| Crystal | Space group | Method | Predicted E$_{gap}$ [eV] |
|---|---|---|---|
| CaSnO$_{3}$ | Pm-3m | ML-QSGW | 5.33 |
| NaLi$_{5}$S$_{3}$ | Imm2 | ML-HSE06 | 4.35 |
| PbCd$_{2}$S$_{3}$ | P-3m1 | ML-HSE06 | 1.29 |
| KRbGe$_{6}$B$_{2}$O$_{16}$ | I4/mmm | ML-HSE06 | 5.20 |
| AgGaCr$_{2}$O$_{8}$ | P-3 | ML-DD-r2SCANH with spin-orbit coupling | 3.93 |
| Zn$_{2}$Al$_{2}$PN$_{5}$ | Cmc2$_{1}$ | ML-HSE06 | 4.39 |
| Cs$_{2}$Zr$_{8}$Cd$_{2}$Cu$_{6}$O$_{25}$ | P2$_{1}$/m | ML-HSE06 | 3.54 |
| Ca6P3N | P21/c | an ML model of an optimally tuned hybrid with spin-orbit coupling | 2.20 |
| Tl$_{2}$Ag$_{5}$AsSe$_{2}$O$_{12}$ | P2$_{1}$/m | ML-GW (G0W0 from HSE06) | 3.49 |
| EuGd$_{2}$BeO$_{5}$ | Pnma | ML-HSE06 | 2.11 |
| Fr$_{2}$PdBrCl$_{3}$ | Cmcm | ML-HSE06 | 2.87 |
| Rb$_{4}$Ni$_{16}$As$_{9}$P$_{3}$O$_{48}$ | P-1 | ML-HSE06 | 4.22 |